Machine-learning estimates, not calculations

We ran ML-r2SCAN on interstitial Cr diffusion in CaF2 (Fm-3m) (fluorite-type, charge 0) and found that its rate-limiting migration barrier is 1.27 eV.
We ran ML-estimated HSE06 on Mg on Al's site next to interstitial Cr in corundum (Al2O3) (remark: shallow levels aren't counted) and found that its distance of the 0/-1 level below the conduction band is 2.29 eV.
We ran ML-HSE06 on F on As's site next to N on As's site in zinc-blende GaAs and found that its complex binding energy, F_As(0) + N_As(0) → F_As–N_As(0) is 0.5 eV.
We ran estimated HSE06 on Ag on Si's site next to interstitial Mn in Si-I and found that its pair binding energy (Ag_Si(0) + Mn_i(+1) → Ag_Si–Mn_i(+1)) is 1.4 eV.